Values estimated by a neural network.

Calculations on Sr<sub>2</sub>ZnGe<sub>3</sub> (strontium zinc germanide) (#69) with ML-DFT (r2SCAN) yield an estimated band gap of 0.00 eV.
Calculations on CaRe<sub>6</sub>Si<sub>4</sub> (calcium rhenium silicide) (#59) with ML-DFT (r2SCAN) yield an estimated band gap of 0.00 eV.
With ML-DFT (r2SCAN), we obtain for Ce2Pr2EuN5 (I4/mmm, tetragonal) (remark: 4f levels left out) an estimated band gap of 0.00 eV.
Calculations on TaV<sub>3</sub>B<sub>4</sub> (tantalum vanadium boride) (#25) with ML-DFT (r2SCAN) yield an estimated band gap of 0.00 eV.
With ML-DFT (r2SCAN), we obtain for CaScGaO<sub>4</sub> (calcium scandium gallium oxide) (#62) an estimated band gap of 4.28 eV.
Calculations on CoFe<sub>3</sub>In<sub>3</sub>PbO<sub>12</sub> (#186) with ML-r2SCAN+U yield an estimated band gap of 0.77 eV.
With ML-r2SCAN+rVV10, we obtain for ZnMo2InTe4 (I-4) an estimated band gap of 0.00 eV.
With ML-r2SCAN+U, we obtain for PdCrNbO6 (P42nm) an estimated band gap of 0.74 eV.
Calculations on Sb<sub>3</sub>Mg<sub>2</sub>Sn<sub>4</sub> (#12) with ML-DFT (r2SCAN) yield an estimated band gap of 0.00 eV.
With ML-TASK, we obtain for LiBe2AlS4 (I-42m) an estimated band gap of 4.71 eV.
With ML-DFT (r2SCAN), we obtain for FeGaSi (iron gallium silicide) (#63) an estimated band gap of 0.00 eV.
Calculations on KBiS<sub>2</sub> (potassium bismuth sulfide) (#12) with ML-DFT (r2SCAN) yield an estimated band gap of 1.69 eV.